Estimates, from a fitted model

For each compound: ML-estimated bandgap [eV]; ML-estimated formation energy [eV/atom]; ML-estimated hardness [GPa]; ML-estimated volume per atom [Å³]
CFNaO₃Sr: 6.38, -2.6, 2.80, 14.34
Ca2H2Se2O7: 4.97, -1.8, 2.76, 13.15
CsGaZn₀.₉₈Cd₀.₀₂Se₃: 2.77, -1.1, 1.64, 29.8
Ag₂O₄PtTe: 1.73, -0.62, 2.65, 14.75
potassium niobium sulfide (KNbS₃): 1.19, -1.2, 1.63, 23.8
Li₀.₈CdNa₀.₂BO₃: 4.13, -2.2, 4.44, 11.10
nickel manganese iridium chloride (Ni₀.₉₉Mn₀.₀₁IrCl₆): 1.26, -0.73, 2.03, 22.2
Ag₅O₄Sb: 1.84, -0.54, 1.91, 15.41
Ag₂CdSe₄Si: 2.01, -0.43, 1.60, 25.0
NaLiAl2Se4: 3.85, -1.3, 1.73, 24.1
magnesium barium oxide (Mg₀.₉₄Ba₀.₀₆O): 6.90, -3.1, 9.2, 10.13
Cs₃S₆Te₈TlYb₈: 1.47, -1.7, 1.96, 31.2
Zn₀.₅₅S₀.₃Ga₀.₄₅P₀.₇: 2.28, -0.63, 6.4, 19.77
holmium copper oxide (HoCuO₂): 3.54, -2.7, 5.01, 15.21
Sr3Nb6Si4O26: 3.75, -3.1, 7.8, 13.38
Zn₀.₉₇Hg₀.₀₃AgPS₄: 2.71, -0.50, 2.89, 20.7